Formula  Space group  Case  Functional  Remark  Result
Ga0.3125In0.6875As/AlAs0.625P0.25Sb0.125 heterojunction on a (001) In0.375Al0.625As substrate  -  -  ML-HSE06 + spin-orbit coupling  this method failed a lab check  E_c(AlAs0.625P0.25Sb0.125) - E_c(In0.6875Ga0.3125As) 0.6 eV
NiAs on ZnS(001)  -  -  ML-r2SCAN with HSE06 band edges  this method failed a lab check  n-type Schottky barrier height 1.7 eV
CsNi(SeO4)2  R-3  -  ML-r2SCAN+U  -  bulk modulus 30 GPa
Au  -  dilute Ru solute  ML-DFT-r2SCAN  -  dissolution energy from the elemental solute 1.4 eV
Co2Mn4O11  C2/c  -  ML-r2SCAN+U  -  estimated E_gap 1.3 eV
TiHf2Zn3  P-3m1  -  ML-DFT-r2SCAN  -  room-temperature resistivity 48 micro-ohm cm
Ca0.5Pb0.5ZrO3/SrSnO3 on Ba0.5Pb0.5Hf0.75Sn0.25O3(001)  -  -  an ML model of a dielectric-dependent hybrid + spin-orbit coupling  this method failed a lab check  E_v(Ca0.5Pb0.5ZrO3) - E_v(SrSnO3) 1.5 eV
C2/m Pt3Si(110) on Ibam Ba2ZnSb2(010)  -  -  ML-r2SCAN+rVV10  this method failed a lab check  work of separation W_sep 1.6 J/m²
BaCaCdP2  Cmc21  -  ML-r2SCAN+rVV10  -  effective mass of a hole (m*_h) 0.5 m0
amorphous Si60Y29La11 oxynitride with 29% N  -  -  ML-DFT-r2SCAN  a learned potential made the glass  formation energy E_f -2.7 eV per atom
Nb2GaIr  P4/mmm  -  ML-DFT-r2SCAN  -  estimated E_gap 0.0 eV
SrMgPt  P-62m  -  ML-DFT-r2SCAN  -  Drude plasma frequency 3.5 eV
(101) Al2TaVN4 surface  Pmmn  -  ML-DFT-r2SCAN  -  surface energy per unit area 2.6 J/m²
La impurity in Pd at T = 650 K  -  -  ML-DFT-r2SCAN  -  intergranular segregation free energy -0.9 eV
In0.875Ga0.125As/In0.3125Al0.6875As0.5625Sb0.4375 on InP(001)  -  -  ML-HSE06 + spin-orbit coupling  this method failed a lab check  E_v(In0.875Ga0.125As) - E_v(In0.3125Al0.6875As0.5625Sb0.4375) -0.1 eV
Ag3CrF6  C2/c  -  ML-DFT-r2SCAN  -  heat of formation -1.9 eV per atom